formula; symmetry; method; shear modulus [GPa]
DyAl2Si; P42/mmc; ML-r2SCAN meta-GGA; 65
trigonal RhSBr; P3m1; ML-r2SCAN meta-GGA; 18.4
tetragonal AgInGeSe4; I-4; ML-r2SCAN meta-GGA; 15.2
cubic Al5Fe14Mo7Ir11; F-43m; ML-r2SCAN meta-GGA; 89
tetragonal Mg9Mn4InSb2Pd21; P4/m; ML-r2SCAN meta-GGA; 43.9
TiVMn; Imma; ML-r2SCAN meta-GGA; 78
monoclinic Pr2Rh2Au; C2/c; ML-r2SCAN meta-GGA; 26.6
tetragonal Mg4CuZn4AlSi10As20; I-4; ML-r2SCAN meta-GGA; 40.5